Machine-learning estimates for possibly hypothetical materials (not calculations):

hexagonal Sc16In3Si2N10 (No. 194), (20-21) face
functional: ML-r²SCAN
vacuum work function: 3.21 eV

monoclinic TlCaCuGeO4 (No. 14)
functional: ML-r²SCAN+U
compression modulus: 47.0 GPa

Mg2CdZn3P4 (P-3m1), (01-11) surface
functional: ML-RPBE
E_ads(O) from RPBE: 0.37 eV

Sn (100)/MgO (001)
functional: ML-r²SCAN+rVV10 with HSE06 band edges
Schottky barrier to the conduction band: 3.94 eV

film of cubic Al (100) on cubic K2SiF6 (111)
functional: ML-r²SCAN+rVV10 with HSE06 band edges
remark: this method failed a lab check
Schottky barrier to the conduction band: 4.63 eV

YTlP2Se2S4 (P21), Y and Tl on each other's sites, charge: 0
functional: ML-r²SCAN
swap energy ΔE_swap for two nearby atoms: 1.71 eV

trigonal InTi3S6 (No. 162)
functional: ML-PBEsol+SOC
electrical resistivity at 300 K: 92 micro-ohm cm

GaAs1−xSbx (x = 0.5)/Al0.625Ga0.375As0.5625Sb0.4375 heterojunction, pseudomorphic on InP(001)
functional: ML-HSE06+SOC
remark: this method failed a lab check
conduction band offset ΔEc (positive if lower in GaAs0.5Sb0.5): 0.49 eV